Output of a DFT surrogate for possibly hypothetical materials (not first-principles results).

Formula  Symmetry  Case  Functional  Remark  Result
a-SiWOx (Si:W = 80:20)  -  -  ML-r²SCAN+rVV10  a learned potential made the glass  Young's modulus 54 GPa
Al5AgS8  P-42m  -  ML-r²SCAN  -  electronic permittivity 4.7
Cs2ZnO2  P21/c  -  ML-r²SCAN  -  formation energy -1.4 eV per atom
calcium pyrotantalate  Cmcm  -  ML-r²SCANh  without LO-TO splitting  highest zone-center phonon 915 cm⁻¹
barium nitride  Ia-3  N vacancy (V(N)) diffusion, ion charge: -3, path: the easiest  ML-HSE06 on a learned potential's paths  -  migration barrier 1.2 eV
Pd2Ni13Ta5  I4/mmm  -  ML-r²SCAN  -  plasma frequency 2.8 eV
BaBN2  Pnma  -  ML-r²SCAN  -  electron effective mass 1.5 electron masses
amorphous Si63La22Al15 oxide  -  -  ML-r²SCAN  a learned potential made the glass  formation energy -3.1 eV/atom
Nb2PdTe6 homobilayer  -  -  ML-r²SCAN+rVV10  this method failed a lab check  work of separation 0.36 J/m²
KSmTeMoO8  P4/nmm  -  ML-r²SCAN  -  electron effective mass 1.7 electron masses
Rh with P in solid solution (450 K)  -  -  ML-r²SCAN  -  free energy of segregation to grain boundaries -1.5 eV
amorphous Sb16Ti11Se39Te34  -  -  ML-r²SCAN+rVV10  a learned potential made the glass  formation energy -0.3 eV/atom